Crystal  Symmetry  Theory  Remark  Result
a-Al20.5Ta8.5Si6.4O64.7  -  ML-DFT (r2SCAN)  a learned potential made the glass  estimated Eg including tail states 3.88 eV
a-Ge–Al–O–N (33.7 at.% Ge, 3.3 at.% Al, 44.1 at.% O and 18.9 at.% N)  -  an ML model of a learned potential  -  mass density 3.72 g/cc
La0.63Zn0.37Ox glass  -  ML-r²SCAN+rVV10  a learned potential made the glass  mass density 6.10 g/cc
ScAcNa2Te4(101) slab  P2/m, no. 10  ML-r²SCAN+rVV10  -  ionization potential (IP) 4.85 eV
Ni3Be/a-ZrO2, with 4.5 O/nm² at the interface  -  ML-DFT (r2SCAN)  a learned potential made the glass; this method failed a lab check  effective work function (EWF) 4.71 eV
perovskite GdScO3(001) on top of monoclinic Bi2O3(11-1)  -  ML-r²SCAN+rVV10  this method failed a lab check  work of separation per unit area 1.08 J m⁻²
amorphous Ag40Al26Hf20In14 oxide  -  ML-r²SCAN+rVV10  a learned potential made the glass  formation energy E_f -2.35 eV atom⁻¹
In0.1875Al0.1875Ga0.625N/InxAl1−xN (x = 0.1875) heterojunction grown on GaN(0001)  -  ML-HSE06 + SOC  this method failed a lab check  CBM of In0.1875Al0.8125N relative to In0.1875Al0.1875Ga0.625N 0.64 eV
Ac4N3S(10-11) slab  R-3m, no. 166  ML-DFT (r2SCAN)  -  E_surf 0.84 J m⁻²
IrRhLi2  P-6m2, no. 187  ML-r²SCAN+rVV10, from the Fermi surface  -  average unscreened plasma frequency 6.89 eV
YZn3/6H-SiC(0001) contact  -  ML-DFT (r2SCAN)  -  areal energy density of the interface 1.62 J m⁻²
La3Ge2Si2(021) slab  Pmmn, no. 59  ML-DFT (r2SCAN)  -  E_surf 0.86 J m⁻²
NbSn2Ti  P4/mmm, no. 123  ML-DFT (r2SCAN)  -  Drude plasma energy ħΩ_p 4.24 eV
Ga2MgS4  Cccm, no. 66  ML-DFT (r2SCAN)  -  directionally averaged lattice thermal conductivity κl at 300 K for a monoisotopic composition (Peierls–Boltzmann equation, r2SCAN) 4.3 W m⁻¹ K⁻¹
a-Si–Al–Zr–O–N (30.5 at.% Si, 6.4 at.% Al, 5.5 at.% Zr, 9.8 at.% O and 47.8 at.% N)  -  ML-r²SCAN+rVV10  a learned potential made the glass  elastic modulus 208 GPa
CaAl8In8Ge7Se32  P1  ML-hybrid DFT (HSE06)  -  ε∞ 6.79